crystal & symmetry & theory & result \\
\hline
PSb3S6 & R-3m & ML-r2SCAN+rVV10 & C$_{12}$ 33 GPa \\
Li1 Sb1 Se2 & Cc, No. 9 & ML-r²SCAN & C$_{33}$ 46 GPa \\